At the ML-r2SCAN+rVV10 level, the BaNbO3(100)/BAs(111)B interface, lattice match 2 shows a shortest distance across the interface of 2.44 Å.